Estimates from a network trained on simulations for materials that may not exist (not first-principles results)

* CoPt5Zn4 (space group P4/mmm, #123): ML-r²SCAN compression modulus 203 GPa
* AlP/In0.3125Ga0.6875P on In0.3125Ga0.6875As(001): ML-HSE06 with spin–orbit coupling (remark: this method failed a lab check) VBM of AlP relative to In0.3125Ga0.6875P -0.45 eV
* Mo(111)/monolayer WSSe (S side down): ML-r2SCAN+rVV10 with HSE06 band edges (remark: this method failed a lab check) φBn 0.65 eV
* P63/mmc Sc2O2S(0001) on I-42d CuInS2(101): ML-r2SCAN+rVV10 with HSE06 band edges VBM of Sc2O2S relative to CuInS2 -0.77 eV